Surrogate-model predictions

1. wurtzite AlN (P6_3mc, #186), interstitial iron (Fe_i) diffusion, triply positive: estimated hybrid DFT (HSE06) migration barrier 2.05 eV